- GeInNSr2 (P21/m): ML-HSE06 predicted band gap 0.35 eV
- (FeO)2(Ni2O4)(OH)2·2H2O (P-1): ML-r2SCAN+U+rVV10 and HSE06 static k value 9.4
- K2SiO2(OH)2·5H2O (P21): ML-r2SCAN+rVV10 hole effective mass 22.7 mₑ
- Zr0.43Al0.43Si0.14O1.37N0.28 glass: ML-r2SCAN with HSE06's shift (remark: a learned potential made the glass; this method failed a lab check) predicted E_Tauc 4.21 eV
- Na2P2S6 (P21/m): ML-r2SCAN conduction-band effective mass 1.47 mₑ
- infinite-layer CaCuO2: ML-HSE06 ε_inf 5.18
- IrRh8 (I4/mmm): ML-PBEsol incompressibility 308 GPa
- C9H11N3O2 (Cc), (100)-oriented surface, from the bulk band edges: ML-r2SCAN+rVV10 ionization potential 5.16 eV